# ML estimates for possibly hypothetical materials (not calculations)

| Crystal | Symmetry | Case | Theory | Remark | Result |
|---|---|---|---|---|---|
| Li2FeP4O12 | C2 | - | ML-HSE06 | - | estimated band gap 4.35 eV |
| Zn2Ti3O8 | P4_332 | Ir_Ti | an ML model of the study of a defect (r²SCAN, against HSE06's band edges, with one trapped carrier's self-interaction removed) | further charges may be stable | defect formation enthalpy at mid-gap EF under the growth conditions most favourable to the defect 0.73 eV |
| ZrVSi/indium phosphide (110) stack | - | - | ML-r²SCAN with HSE06 band edges | this method failed a lab check | Schottky barrier to the conduction band 0.29 eV |
| Hf3Zr13Cr2Pd3 | P4_2/ncm | - | ML-r2SCAN | - | compression modulus 107 GPa |
| barium hydride iodide (001) with a lanthanum dihydride (111) overlayer | - | - | ML-r²SCAN+rVV10 with HSE06 band edges | this method failed a lab check | Schottky barrier to the conduction band 0.23 eV |
| AgBiS2O8 | I-4 | - | ML-HSE06 | - | high-frequency dielectric constant ε∞ 3.69 |
| Mg3In5 | Cmmm | - | ML-r2SCAN | - | formation energy -0.10 eV atom⁻¹ |
| tantalum trialuminide/aluminum nitride (10-10) stack | - | - | ML-r²SCAN with HSE06 band edges | this method failed a lab check | Schottky barrier to the conduction band 2.46 eV |
| Pr2Ti3O9 | C2 | (001) slab, from the bulk band edges | ML-r2SCAN | 4f levels left out | E_vac − E_VBM 6.15 eV |
| Ti3TeS8 | R-3m | Br_Te | ML-r²SCAN with HSE06 band edges | further charges may be stable | (+1/0) thermodynamic transition level above the valence band edge 0.58 eV |
| Sr3ZrV2O9 | C2 | - | ML-r²SCAN+U | - | effective mass of holes 4.3 m_0 |
| HoPtF7 | P2_1/c | V_F | ML-r²SCAN with HSE06 band edges | further charges may be stable; 4f levels left out | (0/-1) thermodynamic transition level above the valence band edge 3.82 eV |
| Ge39Se31Al17Te13 glass | - | - | ML-r²SCAN+rVV10 | a learned potential made the glass | energy of formation ΔEf -0.30 eV atom⁻¹ |
| Bi3SbO6 | R-3m | - | ML-r2SCAN | - | high-frequency dielectric constant ε∞ (r2SCAN) 6.14 |
| Ba2GaWO6 | R-3m | - | ML-r²SCAN+U and HSE06 | - | high-frequency dielectric constant ε∞ 4.69 |
| R-3m Sb(0001) on P-3m1 Er2O2Se(0001) | - | - | ML-r²SCAN+rVV10 | this method failed a lab check | work of separation (WoS) 0.37 J/m^2 |